Estimates for ideal, clean interfaces

cubic La(100) on rhombohedral Sr3V2O8(01-12) by surrogate r²SCAN+rVV10 (remark: this method failed a lab check: work of separation) => work per unit area to separate the interface into two free surfaces 1.18 J m⁻²
cubic TbN(100) on cubic TlCl(100) by surrogate r²SCAN+rVV10 => work per unit area to separate the interface into two free surfaces 0.35 J m⁻²
cubic YH2(111) on hexagonal BeO(11-20) by surrogate r²SCAN+rVV10 (remark: this method failed a lab check: work of separation) => work per unit area to separate the interface into two free surfaces 0.9 J m⁻²
P4/mcc NbTe4(100) on Pm-3m HfIr3(111) by surrogate r²SCAN+rVV10 => work per unit area to separate the interface into two free surfaces 2.06 J m⁻²
orthorhombic ZrGe2(021) on tetragonal MnPt(110) by surrogate r²SCAN+rVV10 => work per unit area to separate the interface into two free surfaces 2.8 J m⁻²
trigonal IrGe4(10-11) on SiC(100) (F-43m) by surrogate r²SCAN+rVV10 (remark: this method failed a lab check: work of separation) => work per unit area to separate the interface into two free surfaces 3.93 J m⁻²
cubic AcH2(111) on tetragonal BaWO4(112) by surrogate r²SCAN+rVV10 (remark: this method failed a lab check: work of separation) => work per unit area to separate the interface into two free surfaces 0.86 J m⁻²
cubic VN(100) on tetragonal Y2BiO2(001) by surrogate r²SCAN+rVV10 => work per unit area to separate the interface into two free surfaces 2.05 J m⁻²
tetragonal V3B2(201) on cubic PtSn2(110) by surrogate r²SCAN+rVV10 => work per unit area to separate the interface into two free surfaces 2.65 J m⁻²
hexagonal NiAs(10-11) on tetragonal V5Si3(110) by surrogate r²SCAN+rVV10 => work per unit area to separate the interface into two free surfaces 3.72 J m⁻²
ZrN(110)/Fe(110) interface by surrogate r²SCAN+rVV10 (remark: this method has passed no lab check, and failed one on pairs that react) => reversible work per unit area to separate the interface into two free surfaces 3.79 J m⁻²
ZnGa2O4(001)/Ce(111) interface by surrogate r²SCAN+rVV10 (remark: this method failed a lab check: a work of adhesion's change between two substrates) => reversible work per unit area to separate the interface into two free surfaces 2.05 J m⁻²
cubic MgO(100) on hexagonal K3As(0001) by surrogate r²SCAN+rVV10 => work per unit area to separate the interface into two free surfaces 0.25 J m⁻²
orthorhombic GdAlO3(100) on cubic MgS(100) by surrogate r²SCAN+rVV10 => work per unit area to separate the interface into two free surfaces 0.85 J m⁻²
tetragonal Ta2Ni(101) on tetragonal Sn(110) by surrogate r²SCAN+rVV10 => work per unit area to separate the interface into two free surfaces 3.14 J m⁻²
tetragonal Hf3Ge(100) on cubic ScRh3(100) by surrogate r²SCAN+rVV10 => work per unit area to separate the interface into two free surfaces 5.44 J m⁻²
P-6m2 TaN(11-20) on Pnma YF3(101) by surrogate r²SCAN+rVV10 (remark: this method failed a lab check: work of separation) => work per unit area to separate the interface into two free surfaces 0.96 J m⁻²
trigonal ZrTe2(0001) on tetragonal PbTiO3(100) by surrogate r²SCAN+rVV10 (remark: this method failed a lab check: work of separation) => work per unit area to separate the interface into two free surfaces 0.35 J m⁻²
orthorhombic Pd3B(001) on cubic Al(100) by surrogate r²SCAN+rVV10 => work per unit area to separate the interface into two free surfaces 3.32 J m⁻²
cubic ZrN(100) on rhombohedral Y6WO12(11-20) by surrogate r²SCAN+rVV10 (remark: this method failed a lab check: work of separation) => work per unit area to separate the interface into two free surfaces 1.31 J m⁻²
cubic HoMg(100) on cubic LaS(100) by surrogate r²SCAN+rVV10 => work per unit area to separate the interface into two free surfaces 1.26 J m⁻²
cubic ThGe(100) on orthorhombic PtGeSe(010) by surrogate r²SCAN+rVV10 (remark: this method failed a lab check: work of separation) => work per unit area to separate the interface into two free surfaces 1.4 J m⁻²
cubic Li(110) on cubic RbI(110) by surrogate r²SCAN+rVV10 (remark: this method failed a lab check: work of separation) => work per unit area to separate the interface into two free surfaces 0.31 J m⁻²
cubic PrN(100) on orthorhombic Bi2TeO6(010) by surrogate r²SCAN+rVV10 => work per unit area to separate the interface into two free surfaces 2.25 J m⁻²